Estimated by a model fitted to DFT

| Compound | Symmetry | System | Method | Remark | Result |
|---|---|---|---|---|---|
| diamond | - | interstitial Fe adjacent to a single Pd atom replacing C | ML-estimated HSE06 | shallow levels aren't counted | thermodynamic +1/0 level above the valence band 1.79 eV |
| 3C-SiC | - | N_i defect directly beside B on the C sublattice | estimated HSE06 | shallow levels aren't counted | transition level above valence band (+2/+1) 0.94 eV |
| low quartz (O2Si) | - | defect pair of a Ge atom occupying a Si lattice site and interstitial vanadium | estimated HSE06 | shallow levels aren't counted | (−/0) level relative to the valence band maximum 6.22 eV |
| rutile SnO2 | - | La on the Sn site paired with a N atom at an interstitial site | estimated HSE06 | shallow levels aren't counted | (0/-1) level measured from the valence band maximum 2.5 eV |
| rutile (TiO2) | - | nearest-neighbor pair of selenium replacing an oxygen atom and aluminum in place of one titanium atom | ML-estimated HSE06 | shallow levels aren't counted | transition level above valence band (+1/-1) 1.34 eV |
| monoclinic HfO2 | P21/c | I on the O sublattice as a nearest neighbour of the Lu_Hf substitutional defect | estimated HSE06 | shallow levels aren't counted | +2/0 ionization level above the VBM 1.4 eV |
| α-GaN | - | Mo on Ga's site next to a vacancy of Ga | surrogate HSE06 | shallow levels aren't counted | thermodynamic 0/-1 level above the valence band 2.04 eV |
| α-Al2O3 | - | C_Al-Be_i pair | estimated HSE06 | shallow levels aren't counted | ε(-2/-3) above the valence band maximum 6.68 eV |
| HfZrO4 | Pc | Fe in place of one Hf atom paired with an extra, interstitial O atom, an ordered alloy | ML-HSE06 | shallow levels aren't counted | transition level for +3/+2 relative to the VBM 0.39 eV |
| monoclinic ZrO2 | - | Ag_Zr-Ca_Zr pair | surrogate HSE06 | shallow levels aren't counted | ε(-1/-3) above the valence band maximum 1.62 eV |
| β-Ga2O3 | - | Si on O's site next to interstitial Fe | ML-HSE06 | shallow levels aren't counted | +5/+4 ionization level above the VBM 1.52 eV |
| zinc-blende GaP | - | Mn interstitial as a nearest neighbour of Na at an interstitial site | ML-predicted HSE06 | shallow levels aren't counted | ε(+2/+1) referenced to the valence band edge 0.95 eV |
| hexagonal La2O3 | - | Ga on O's site next to Sr on La's site | ML-HSE06 | shallow levels aren't counted | location of ε(-1/-2) above the valence band edge 3.43 eV |
| rhombohedral LaAlO3 | R-3c | complex of Ca replacing a La atom and Hf substituting for Al | ML-estimated HSE06 | shallow levels aren't counted | (+1/0) level measured from the valence band maximum 0.12 eV |
| β-Si3N4 | - | first-neighbour pair formed by Nb occupying one Si site and a single Ga atom replacing Si | ML-estimated HSE06 | shallow levels aren't counted | E(+1/0) − E_VBM 0 eV |
| zinc-blende InP | - | complex of Cl at a site normally held by P and As at a site normally held by P at nearest-neighbour separation | ML-estimated HSE06 | shallow levels aren't counted | ε(+2/0) referenced to the valence band edge 1.1 eV |
| Si2N2O | Cmc21 | vacancy on the O sublattice as a nearest neighbour of one Nb atom in place of a host Si atom | surrogate HSE06 | shallow levels aren't counted | energy of the 0/-1 transition above the valence band top 4.22 eV |
| wurtzite ZnO | - | substitutional Zr on the Zn site and the Ge_Zn substitutional defect on neighbouring sites | ML-HSE06 | shallow levels aren't counted | transition level above valence band (+2/+1) 2.39 eV |
| bixbyite Y2O3 | - | nearest-neighbour configuration of the O_Y substitutional defect and C substituting for Y | estimated HSE06 | shallow levels aren't counted | E(-4/-6) − E_VBM 5.35 eV |
| bixbyite In2O3 | Ia-3 | complex of substitutional I on the O sublattice and Mg in place of one In atom | surrogate HSE06 | shallow levels aren't counted | transition level above valence band (+3/+2) 0.37 eV |
| fluorite CeO2 | - | Cu_i defect with the H_i defect as its nearest neighbour | surrogate HSE06 | shallow levels aren't counted | energy of the +3/+2 transition above the valence band top 1.61 eV |
| B3 AlAs | - | interstitial Cl atom and interstitial Li side by side | surrogate HSE06 | shallow levels aren't counted | (+2/0) level measured from the valence band maximum 0.84 eV |
| silicon | - | complex of an extra Fe atom between lattice sites and substitutional Zn on the Si site at nearest-neighbour separation | estimated HSE06 | shallow levels aren't counted | transition level above valence band (0/-1) 0.63 eV |
| wurtzite AlN | P63mc | one As atom in place of a host N atom as a nearest neighbour of Y occupying one Al site | ML-HSE06 | shallow levels aren't counted | +1/0 charge-state transition energy above the VBM 1.59 eV |
| SiGe, ordered as zinc blende (the real alloy is random) | - | substitutional beryllium on the silicon sublattice next to bromine at a germanium site | estimated HSE06 | shallow levels aren't counted | location of ε(0/-1) above the valence band edge 0.85 eV |
| bulk 2H-WSe2 | - | complex of an Al_W substitution and a copper interstitial | surrogate HSE06 | shallow levels aren't counted | -1/-2 ionization level above the VBM 0.61 eV |
| Cu2O | Pn-3m | N on O's site next to interstitial Co | ML-HSE06 | shallow levels aren't counted | thermodynamic +2/+1 level above the valence band 0.04 eV |
| rutile GeO2 | - | Al_Ge-C_i complex | ML-HSE06 | shallow levels aren't counted | position of the +3/+1 level above the VBM 1.9 eV |
| zircon, ZrSiO4 | - | S-on-O substitution in the first coordination shell of a single Cr interstitial | ML-predicted HSE06 | shallow levels aren't counted | thermodynamic charge transition level (0/-1) from the valence band 5.78 eV |